Estimates for ideal, clean interfaces

Within surrogate r²SCAN+rVV10, Fd-3m Ge(111) on P-3m1 MgAl2C2(0001) is found to have a work of separation of 1.52 J/m².
a ScGe(010) (Cmcm)/TiO$_2$(101) (I4$_1$/amd) junction was studied in surrogate r²SCAN+rVV10 (remark: this method failed a lab check: work of separation), where its work of separation equals 1.35 J/m².
Within surrogate r²SCAN+rVV10, Bi(0001) on PbF2(110) (fluorite structure) (remark: this method failed a lab check: a work of adhesion's change between two substrates) is found to have a work of separation of 0.24 J/m².
CrB-type NbB(010) with a CuZn(110) overlayer was studied in surrogate r²SCAN+rVV10 (remark: this method has passed no lab check, and failed one on pairs that react), where its work of separation equals 3.43 J/m².